Estimates for ideal, clean interfaces

formula, functional, remark, result
AuSn (0001) on top of Ta₂Ni (211), ML-r²SCAN+rVV10, -, work of interfacial separation 3.46 J/m^2
Cu (100) on top of Nb₃Ge (110), ML-r²SCAN+rVV10, -, work of interfacial separation 3.94 J/m^2
P-3m1 AgScSe2(0001) on F-43m BAs(111)A, ML-r²SCAN+rVV10, -, work of interfacial separation 0.95 J/m^2
Gd₂BiO₂ (001) on top of BaSrTi₂O₆ (110) [perovskite (100)], ML-r²SCAN+rVV10, this method failed a lab check: work of separation, work of interfacial separation 3 J/m^2
Mo₃Ge (100) on top of Pt₂Ge (101̄1), ML-r²SCAN+rVV10, -, work of interfacial separation 4.04 J/m^2
TiC (100) on top of Ru₂B₃ (101̄0), ML-r²SCAN+rVV10, -, work of interfacial separation 4.36 J/m^2
CoGa (110) on top of Cu₃TaSe₄ (110), ML-r²SCAN+rVV10, this method failed a lab check: work of separation, work of interfacial separation 1.01 J/m^2
Sr₂Nb₅O₉ (001) on top of cubic LaAlO₃ (110), ML-r²SCAN+rVV10, this method failed a lab check: work of separation, work of interfacial separation 1.38 J/m^2
P63/mmc Ti(0001) on I-42m Cu2HgSiTe4(001), ML-r²SCAN+rVV10, this method failed a lab check: work of separation, work of interfacial separation 2.55 J/m^2
WB (001) on top of LiGa (111), ML-r²SCAN+rVV10, -, work of interfacial separation 1.69 J/m^2
NiAs (101̄0) on top of TaSb₂ (201̄), ML-r²SCAN+rVV10, -, work of interfacial separation 1.34 J/m^2
Hf₅Al₃N (101̄1) on top of CuAl₂ (101), ML-r²SCAN+rVV10, -, work of interfacial separation 3.21 J/m^2
Na (110)/YB₆ (111), ML-r²SCAN+rVV10, "this method has passed no lab check, and failed one on pairs that react", work of separation (WoS) 0.86 J/m^2
Pb₃O₄ (100) on top of HgF₂ (111), ML-r²SCAN+rVV10, -, work of interfacial separation 0.81 J/m^2
Pmmn Ag3Sn(100) on Fd-3m Ge(111), ML-r²SCAN+rVV10, this method failed a lab check: work of separation, work of interfacial separation 1.63 J/m^2
Fm-3m TaC(100) on I4/mmm K2MgH4(001), ML-r²SCAN+rVV10, this method failed a lab check: work of separation, work of interfacial separation 0.46 J/m^2